Estimated by a model fitted to DFT

ML-predicted r2SCAN+rVV10 gives tetragonal Pt2Si (100)/cubic SrMg (111) an interface separation energy of 2.84 J/m^2. ML-predicted r2SCAN+rVV10 predicts that Os(0001) on WSi-ended W5Si3(110) (W5Si3 structure) (remark: this method has passed no lab check, and failed one on pairs that react) has a work of interfacial separation per unit area of 5.08 J/m^2. ML-predicted r2SCAN+rVV10 predicts that the Li (110)–Ni2Si (210) (Co2Si type) interface (remark: this method has passed no lab check, and failed one on pairs that react) has a work of interfacial separation per unit area of 2.35 J/m^2. ML-predicted r2SCAN+rVV10 gives CsCl-type HoRh (111)/tetragonal FePd (101) an interface separation energy of 3.34 J/m^2. ML-predicted r2SCAN+rVV10 predicts that P42/mnm SnO2(110) on I-42d AgAlTe2(101) has an interface separation energy of 1.29 J/m^2. ML-predicted r2SCAN+rVV10 predicts that cubic TiN (100)/cubic CoCr2O4 (100) (remark: this method failed a lab check: work of separation) has an interface separation energy of 2.95 J/m^2. ML-predicted r2SCAN+rVV10 predicts that P-6m2 LiPd(10-11) on P42/mnm MoO2(100) has an interface separation energy of 2.42 J/m^2. ML-predicted r2SCAN+rVV10 predicts that P21/c Pd7Se2(001) on Pa-3 SrN2O6(100) (remark: this method failed a lab check: work of separation) has an interface separation energy of 0.43 J/m^2. ML-predicted r2SCAN+rVV10 gives the Sr (001)–KMgF3 (110) (cubic perovskite type) interface (remark: this method failed a lab check: a work of adhesion's change between two substrates) a work of interfacial separation per unit area of 0.5 J/m^2. ML-predicted r2SCAN+rVV10 gives orthorhombic Cu2SnTe3 (121)/TiSi2 (010) [Fddd] an interface separation energy of 1.52 J/m^2. ML-predicted r2SCAN+rVV10 predicts that Fm-3m CaS(100) on P63/mmc K3P(0001) has an interface separation energy of 0.3 J/m^2. ML-predicted r2SCAN+rVV10 gives monoclinic ZrTe3 (10-1)/orthorhombic LaGaO3 (100) (remark: this method failed a lab check: work of separation) an interface separation energy of 0.95 J/m^2. ML-predicted r2SCAN+rVV10 predicts that the Sr (111)–BeO (11−20) (wurtzite type) interface (remark: this method failed a lab check: a work of adhesion's change between two substrates) has a work of interfacial separation per unit area of 0.45 J/m^2. ML-predicted r2SCAN+rVV10 gives tetragonal YSi2 (101)/tetragonal WB (001) an interface separation energy of 2.83 J/m^2. ML-predicted r2SCAN+rVV10 predicts that Pm-3m ScPd3(111) on Pm-3m MgAg(111) has an interface separation energy of 2.54 J/m^2. ML-predicted r2SCAN+rVV10 predicts that hexagonal C (0001)/orthorhombic InOF (100) (remark: this method failed a lab check: work of separation) has an interface separation energy of 0.28 J/m^2.